{"compound": "orthorhombic Br5 Cd2 Rb1", "space_group": "Cmcm", "method": "ML-r2SCAN+rVV10 shifted to the HSE06 gap", "predicted absorption onset relative to the band gap [eV]": 0.40}
{"compound": "monoclinic Na1 O7 Si2 Sr1", "space_group": "C2", "method": "ML-r2SCAN shifted to the HSE06 gap", "predicted absorption onset relative to the band gap [eV]": 0.07}
{"compound": "orthorhombic Co1 O4 Sb1", "space_group": "Pnc2", "method": "ML-r2SCAN shifted to the HSE06 gap", "predicted absorption onset relative to the band gap [eV]": 0.14}
{"compound": "cubic Fe5 Lu3 O12", "space_group": "Ia-3d", "method": "ML-r2SCAN+U shifted to the HSE06 gap", "predicted absorption onset relative to the band gap [eV]": 0.44}
{"compound": "monoclinic F2 Ge1 H2", "space_group": "P21", "method": "ML-r2SCAN+rVV10 shifted to the HSE06 gap", "predicted absorption onset relative to the band gap [eV]": 0.18}
{"compound": "triclinic C22H24Cl2N2O4", "space_group": "P-1", "method": "ML-r2SCAN+rVV10 shifted to the HSE06 gap", "predicted absorption onset relative to the band gap [eV]": 0.05}
{"compound": "triclinic C13H13O5PMo", "space_group": "P-1", "method": "ML-r2SCAN+rVV10 shifted to the HSE06 gap", "predicted absorption onset relative to the band gap [eV]": 0.03}
{"compound": "monoclinic O11 S2 V2", "space_group": "C2", "method": "ML-r2SCAN+rVV10 shifted to the HSE06 gap", "predicted absorption onset relative to the band gap [eV]": 0.10}
{"compound": "Cr5Te3S2F20", "space_group": "P21/c", "method": "ML-r2SCAN+U shifted to the HSE06 gap", "predicted absorption onset relative to the band gap [eV]": 0.05}
{"compound": "monoclinic Co1 Cr1 Mg1 O4", "space_group": "P2/m", "method": "ML-r2SCAN+U shifted to the HSE06 gap", "predicted absorption onset relative to the band gap [eV]": 0.24}
{"compound": "rhombohedral Ba2 Ca1 F12 Ni3", "space_group": "R3", "method": "ML-r2SCAN shifted to the HSE06 gap", "predicted absorption onset relative to the band gap [eV]": 0.07}
{"compound": "cubic Ce1 O6 Pu1 Rb2", "space_group": "Fm-3m", "method": "ML-r2SCAN shifted to the HSE06 gap + SOC", "predicted absorption onset relative to the band gap [eV]": 0.14}